These calculated values have been blurred a little, so none is exact

Calculations on one Mg atom in place of a host Hf atom paired with substitutional C on the O site at nearest-neighbour distance in monoclinic HfO2 with approximate HSE06 yield a -2/-4 ionization level above the VBM of 3.99 eV.
With approximate HSE06, we obtain for a complex of the V_La defect and Hf at a site normally held by La at nearest-neighbour separation in A-La2O3 a position of the 0/-2 level above the VBM of 1.81 eV.
Calculations on Si on the B sublattice and the V_B defect side by side in bulk hexagonal BN with approximate HSE06 (remark: Si_B–v_B(-3) may not be converged; Si_B–v_B(-4) may not be converged; at or just beyond a band edge in HSE06) yield a -3/-4 level, VBM-referenced of 5.88 eV.
Calculations on the first-neighbour pair formed by C on the O sublattice and substitutional Zr on the In site in bixbyite In2O3 with approximate HSE06 (remark: the host may rearrange around C_O–Zr_In(+5); C_O–Zr_In(+5) may not be converged; C_O–Zr_In(+2) has rearranged away from the named sites) yield a transition level above valence band (+5/+2) of 1.69 eV.